SrAu₃Hf₃ (space group Pmmn)
functional: ML-r2SCAN
permittivity at 633 nm (ε2): 17.0

La₅AuCu₄ (space group R32)
functional: ML-r2SCAN
permittivity at 633 nm (ε2): 15.2

BaPt₂Ge (space group Pnma)
functional: ML-r2SCAN
permittivity at 633 nm (ε2): 16.4

LaIr₄B (space group P6/mmm)
functional: ML-r2SCAN
permittivity at 633 nm (ε2): 26.1

Sr₃Bi₃Si₂ (space group Cmcm)
functional: ML-r2SCAN
permittivity at 633 nm (ε2): 13.7

Sr4MnRuO8 (space group P4/mmm)
functional: ML-r²SCAN+U
permittivity at 633 nm (ε2): 1.1

La₁₂MnSb₄Se (space group I4̄2m)
functional: ML-r2SCAN
permittivity at 633 nm (ε2): 12.3

Ti6ON2 (space group Pnnm)
functional: ML-r2SCAN
permittivity at 633 nm (ε2): 19.7

Rh₂Pt₃Cu₄ (space group C2/m)
functional: ML-r2SCAN
permittivity at 633 nm (ε2): 26.2

SrNiZn (space group Pnma)
functional: ML-r2SCAN
permittivity at 633 nm (ε2): 16.9

Zr₂AlIr (space group Amm2)
functional: ML-r2SCAN
permittivity at 633 nm (ε2): 22.4

Yb₂GaSi₂ (space group C2/m)
functional: ML-r2SCAN
permittivity at 633 nm (ε2): 14.2

Ti₂RhCu (space group P2₁/m)
functional: ML-r2SCAN
permittivity at 633 nm (ε2): 20.8

La₂Pd₃PtGa₄ (space group P4̄m2)
functional: ML-r2SCAN
permittivity at 633 nm (ε2): 12.9

SrIrPdGe₂ (space group P4/nmm)
functional: ML-r2SCAN
permittivity at 633 nm (ε2): 11.7

Sc₄YN₄ (space group I4/m)
functional: ML-r2SCAN
permittivity at 633 nm (ε2): 4.8

BTeSe₂ (space group R3̄m)
functional: ML-r2SCAN
permittivity at 633 nm (ε2): 7.0

PdAsIn₄ (space group P1̄)
functional: ML-r2SCAN
permittivity at 633 nm (ε2): 27.3

Nd₃TiNi₄ (space group P4/mmm)
functional: ML-r2SCAN
permittivity at 633 nm (ε2): 18.7

ScRh₂Mo₂C (space group I4/mmm)
functional: ML-r2SCAN
permittivity at 633 nm (ε2): 29.6

VNiPt₆ (space group I4/mmm)
functional: ML-r2SCAN
permittivity at 633 nm (ε2): 34.9

Ba₄Zn₃Ag₂ (space group Immm)
functional: ML-r2SCAN
permittivity at 633 nm (ε2): 9.7

ScCo₄Al₃ (space group R3̄m)
functional: ML-r2SCAN
permittivity at 633 nm (ε2): 19.7

Ba₈RhPt₂Au (space group Cmmm)
functional: ML-r2SCAN
permittivity at 633 nm (ε2): 9.4

Sr₂Zn₄SnGe₃ (space group P4̄m2)
functional: ML-r2SCAN
permittivity at 633 nm (ε2): 19.2

Cu₃ZnIn₃Sn₂ (space group P6̄2m)
functional: ML-r2SCAN
permittivity at 633 nm (ε2): 25.7

RhCu₄Au₃ (space group I4/mmm)
functional: ML-r2SCAN
permittivity at 633 nm (ε2): 19.2

Rh5Sn2Al (space group Pbam)
functional: ML-r2SCAN
permittivity at 633 nm (ε2): 28.0

Ba₇Cu₅ (space group C2/m)
functional: ML-r2SCAN
permittivity at 633 nm (ε2): 8.5

La₃Ga₂ (space group P4/mbm)
functional: ML-r2SCAN
permittivity at 633 nm (ε2): 18.9

Y8P4Se3S (space group R-3m)
functional: ML-r2SCAN
permittivity at 633 nm (ε2): 1.4

V₂Rh₃Cr (space group P4/mmm)
functional: ML-r2SCAN
permittivity at 633 nm (ε2): 38.8